Estimates, from a fitted model

Columns: ML-estimated hardness [GPa]; ML-estimated volume per atom [Å³/atom]; ML-estimated Young's modulus [GPa]
RhIn$_2$ = 3.87 19.42 129
K$_3$Eu$_2$I$_4$Br$_3$ = 0.51 39.9 20.6
ScCo$_{12}$ = 3.87 12.01 203
LaZnSi = 4.76 22.7 135
ScRh$_{2.98}$Ru$_{0.02}$Si = 7.3 14.50 236
Ba$_2$Ca$_2$P$_2$O = 3.44 25.8 81
Mn<sub>2</sub>Ce = 3.87 18.20 83
Dy$_{1.75}$Y$_{0.25}$Ti$_2$O$_7$ = 11.5 11.79 257
RuH$_4$ = 3.83 6.68 115
W0.95Mo0.05N0.94 = 20.7 10.19 457
Sr3Al2B4C6 = 7.3 12.55 195
Y$_2$Be$_3$Si$_6$O$_{18}$ = 11.8 11.72 187
Cs$_{0.24}$Li$_{0.76}$F = 1.04 13.73 48.4
Ge$_2$Te$_3$ = 1.09 30.8 28.3
Ti$_{0.6}$W$_{0.4}$C = 33.7 10.22 521
Zr$_{0.6}$Hf$_{0.4}$Cu$_5$Sn$_2$ = 4.64 15.27 146